Estimated by a model fitted to DFT

ML-DFT-HSE06 run on sinoite (disilicon dinitride oxide), complex of the Co interstitial and the Na interstitial finished: pair binding energy (positive means attraction) for Coᵢ (q = +1) + Naᵢ (q = +1) ⇌ (Coᵢ-Naᵢ) (q = +2) = -0.58 eV
ML-DFT-HSE06 run on baddeleyite (zirconium dioxide), complex of Fe on the Zr site and the Cr interstitial finished: pair binding energy (positive means attraction) for Fe_Zr (q = 0) + Crᵢ (q = +3) ⇌ (Fe_Zr-Crᵢ) (q = +3) = 0.5 eV